Calculated results with some random noise added

- HfZrO4 (space group Pc), nearest-neighbor pair of a Ga_Hf substitution and gallium in place of one hafnium atom, an ordered alloy: approximate HSE06 (remark: the host may rearrange around Ga_Hf–Ga_Hf(+1); a lower state of Ga_Hf–Ga_Hf(+1) may be missing; the host may rearrange around Ga_Hf(+1)) pair binding energy at total charge +1 1.6 eV
- β-Ga2O3, nearest-neighbour pair of Ca at a site normally held by Ga and the Be_Ga substitutional defect: approximate HSE06 fixed-charge binding energy for Be_Ga(0) + Ca_Ga(-1) → Be_Ga–Ca_Ga(-1) 0.46 eV